Sb3CdGa2S2Cl6 in P-1 was studied in ML-HSEsol, where its static εr equals 10.2. orthorhombic Ba6Sr4Mg2Hg2OsTa2W3O30 in Immm was studied in ML-r2SCAN+U, where its static εr equals 39.7. CaP2Cu2O6 in I4/mmm was studied in ML-r2SCAN and HSE06, where its static εr equals 8.6. Within ML-r2SCAN and HSE06, monoclinic TlCr3S5 in C2/m is found to have a static εr of 19.0. cubic In2Sn2O7 in Fd-3m was studied in ML-r2SCAN, where its static εr equals 24.1. Within ML-r2SCAN and HSE06, tetragonal KLaVO4 in P4/nmm is found to have a static εr of 18.4. monoclinic CsRuV2O8 in C2/m was studied in ML-r2SCAN, where its static εr equals 13.7. Within ML-r2SCAN and r2SCAN+rVV10, tetragonal BeGaSiP3 in I4122 is found to have a static εr of 12.7. Within ML-r2SCAN, monoclinic ordered Mg1.2Zn0.8AlNO2 in C2/m is found to have a static εr of 11.3. Within ML-r2SCAN, Ba3Sc(BO3)3 in R-3 is found to have a static εr of 11.5. Within ML-r2SCAN, orthorhombic Na3TlO2 in Pnma is found to have a static εr of 11.3. hexagonal CsSc3O5 in P-6m2 was studied in ML-r2SCAN, where its static εr equals 16.4. Within ML-r2SCAN, KNaAl6Sn2P8 in P3m1 is found to have a static εr of 11.6. triclinic Ba3Zn9Si6Sn2P8Se16 in P-1 was studied in ML-r2SCAN and r2SCAN+rVV10, where its static εr equals 13.0. Within ML-r2SCAN, triclinic K2Sr(SeO3)2 in P-1 is found to have a static εr of 7.5. Within ML-r2SCAN, rhombohedral Al7Se10 in R32 is found to have a static εr of 8.1.